Surrogate-model predictions

{"compound": "WO3(001) on top of CaCN2(01-12)", "method": "ML-predicted r2SCAN+rVV10", "ideal work of separation [J/m²]": 0.49}
{"compound": "FePd(001) on top of La3TaO7(001)", "method": "ML-predicted r2SCAN+rVV10", "remark": "this method failed a lab check: work of separation", "ideal work of separation [J/m²]": 1.66}
{"compound": "C2/c Ta6S(001) on I4/mmm VNi3(101)", "method": "ML-predicted r2SCAN+rVV10", "ideal work of separation [J/m²]": 5.19}
{"compound": "CuAl2(110) on top of BaF2(111)", "method": "ML-predicted r2SCAN+rVV10", "remark": "this method failed a lab check: work of separation", "ideal work of separation [J/m²]": 0.61}
{"compound": "C-terminated Ti3AlC(111) (antiperovskite structure)–In(101) interface", "method": "ML-predicted r2SCAN+rVV10", "remark": "this method has passed no lab check, and failed one on pairs that react", "ideal work of separation [J/m²]": 2.11}
{"compound": "P-4m2 HgCdTe2(112) [zincblende (110)] on I-42m Cu2HgGeS4(110)", "method": "ML-predicted r2SCAN+rVV10", "ideal work of separation [J/m²]": 0.42}
{"compound": "Rh(100) on top of Pt2Si3(0001)", "method": "ML-predicted r2SCAN+rVV10", "ideal work of separation [J/m²]": 4.64}
{"compound": "Sr2Si(010) on top of Mg2Sn(111)", "method": "ML-predicted r2SCAN+rVV10", "ideal work of separation [J/m²]": 1.17}
{"compound": "Ta-terminated Ta2N(10−11) (ε-Fe2N structure)–Rh(001) interface", "method": "ML-predicted r2SCAN+rVV10", "remark": "this method has passed no lab check, and failed one on pairs that react", "ideal work of separation [J/m²]": 6.02}
{"compound": "Ag(110) on top of cubic CdSe(110)", "method": "ML-predicted r2SCAN+rVV10", "remark": "this method failed a lab check: work of separation", "ideal work of separation [J/m²]": 0.9}
{"compound": "Fm-3m Ir2P(111) on Fm-3m Ag(110)", "method": "ML-predicted r2SCAN+rVV10", "ideal work of separation [J/m²]": 2.33}
{"compound": "PtSe2(0001) on top of LaZn(110)", "method": "ML-predicted r2SCAN+rVV10", "ideal work of separation [J/m²]": 1.55}
{"compound": "BaS(100) on top of ZnSe2(100)", "method": "ML-predicted r2SCAN+rVV10", "ideal work of separation [J/m²]": 0.46}
{"compound": "Ru(10-10) on top of TlAgTe(100)", "method": "ML-predicted r2SCAN+rVV10", "remark": "this method failed a lab check: work of separation", "ideal work of separation [J/m²]": 1.89}
{"compound": "MgGeP2(110) on top of Nd2O3(0001)", "method": "ML-predicted r2SCAN+rVV10", "ideal work of separation [J/m²]": 1.04}
{"compound": "Ti(0001) on top of ScPt(111)", "method": "ML-predicted r2SCAN+rVV10", "ideal work of separation [J/m²]": 3.8}
{"compound": "Hf2S(10-12) on top of Ag(100)", "method": "ML-predicted r2SCAN+rVV10", "ideal work of separation [J/m²]": 2.52}
{"compound": "Na(100) on top of CuAlTe2(001)", "method": "ML-predicted r2SCAN+rVV10", "remark": "this method failed a lab check: work of separation", "ideal work of separation [J/m²]": 1.26}
{"compound": "TlAgTe(001) on top of B(10-11)", "method": "ML-predicted r2SCAN+rVV10", "ideal work of separation [J/m²]": 1.68}
{"compound": "BaTiF6(01-12) on top of SiO2(001) (I-42d)", "method": "ML-predicted r2SCAN+rVV10", "ideal work of separation [J/m²]": 1.82}
{"compound": "Pd7Se2(001) on top of ZrIr3(100)", "method": "ML-predicted r2SCAN+rVV10", "ideal work of separation [J/m²]": 4.08}
{"compound": "CdTe(111)A on top of KLaTe2(0001)", "method": "ML-predicted r2SCAN+rVV10", "ideal work of separation [J/m²]": 0.38}
{"compound": "MgGeP2(001) on top of cubic GeTe(100)", "method": "ML-predicted r2SCAN+rVV10", "ideal work of separation [J/m²]": 0.82}
{"compound": "ThSiO4(110) on top of ZnSiN2(100)", "method": "ML-predicted r2SCAN+rVV10", "ideal work of separation [J/m²]": 1.3}
{"compound": "Pd2Si(0001) (Fe2P structure)–Re(0001) interface", "method": "ML-predicted r2SCAN+rVV10", "remark": "this method has passed no lab check, and failed one on pairs that react", "ideal work of separation [J/m²]": 3.62}
{"compound": "NbC(110) (rock salt structure)–La(001) interface", "method": "ML-predicted r2SCAN+rVV10", "remark": "this method has passed no lab check, and failed one on pairs that react", "ideal work of separation [J/m²]": 3.51}
{"compound": "TaC(001) (rock salt structure)–Rh(111) interface", "method": "ML-predicted r2SCAN+rVV10", "remark": "this method has passed no lab check, and failed one on pairs that react", "ideal work of separation [J/m²]": 3.9}
{"compound": "CuAl2(211) on top of MoC(11-20)", "method": "ML-predicted r2SCAN+rVV10", "ideal work of separation [J/m²]": 3.46}
{"compound": "Ir2P(110) on top of LaAsTe(001)", "method": "ML-predicted r2SCAN+rVV10", "remark": "this method failed a lab check: work of separation", "ideal work of separation [J/m²]": 1.69}
{"compound": "Pd7Se4(110) on top of 1T'-MoTe2(001)", "method": "ML-predicted r2SCAN+rVV10", "ideal work of separation [J/m²]": 0.98}
{"compound": "NbRu(101) on top of Bi4Te3(10-14)", "method": "ML-predicted r2SCAN+rVV10", "remark": "this method failed a lab check: work of separation", "ideal work of separation [J/m²]": 2.48}
{"compound": "LuMg(110) on top of CoPt(100)", "method": "ML-predicted r2SCAN+rVV10", "ideal work of separation [J/m²]": 4.63}